Machine-learning estimates, not calculations

HfO2 (space group Pca21), V_O-Hf_i complex by ML-predicted HSE06 (remark: shallow levels aren't counted) -> thermodynamic charge transition level (-1/-2) from the valence band 5.15 eV
wurtzite GaN, nearest-neighbor pair of a potassium interstitial and lithium at a gallium site by surrogate HSE06 -> defect-pair binding energy for Li_Ga(-1) + K_i(+1) → Li_Ga–K_i(0) 1.21 eV
4H-SiC, Nb-on-C substitution paired with Cr occupying one C site at nearest-neighbour distance by estimated HSE06 -> binding energy (positive if they attract) (between neutral defects) 0.78 eV
diamond cubic Si (space group Fd-3m), Pd substituting for Si as a nearest neighbour of the C-on-Si substitution by surrogate HSE06 -> binding energy (positive if they attract) (C_Si(0) + Pd_Si(0) → C_Si–Pd_Si(0)) 0.62 eV
α-quartz SiO2, extra H atom between lattice sites directly beside C at an interstitial site by surrogate HSE06 -> binding energy at E_F = mid-gap 1.69 eV
θ-Al2O3, N on the O sublattice and the Ga-on-Al substitution side by side by estimated HSE06 -> reaction energy gain for Ga_Al(0) + N_O(0) → Ga_Al–N_O(0) 0.05 eV
m-ZrO2, tantalum on the zirconium site next to interstitial zirconium by ML-predicted HSE06 -> charge-conserving binding energy for Ta_Zr(0) + Zr_i(0) → Ta_Zr–Zr_i(0) 0.9 eV
Hf0.5Zr0.5O2 in hafnia's polar orthorhombic form, with Hf and Zr in alternate (001) planes, Mn_Zr substitution paired with substitutional W on the Hf sublattice by surrogate HSE06 (remark: shallow levels aren't counted) -> position of the -1/-2 level above the VBM 3.91 eV